Surrogate-model predictions

Crystal & Symmetry & Case & Functional & Result \\
\hline
monoclinic ZrO2 & No. 14 & Ca_Zr–Hf_Zr center & ML-predicted HSE06 hybrid DFT & binding energy Eb for Fermi level in the middle of the gap (positive means attraction) 0.02 eV \\
C & Fd-3m & Bi on C's site next to Sn on C's site & ML-HSE06 hybrid DFT & binding energy Eb for (Bi_C-Sn_C)• from Bi_C• + Sn_C× (positive means attraction) -1.93 eV \\
hexagonal GaN & - & Be_Ga–Fe_i center & surrogate HSE06 hybrid DFT & binding energy Eb for (Be_Ga-Fe_i)• from Be_Ga′ + Fe_i•• (positive means attraction) 2.1 eV \\
3C-SiC & F-43m & P on Si's site next to S on C's site & surrogate HSE06 hybrid DFT & binding energy Eb for (P_Si-S_C)• from P_Si• + S_C•• + 2 e⁻ (positive means attraction) -0.18 eV \\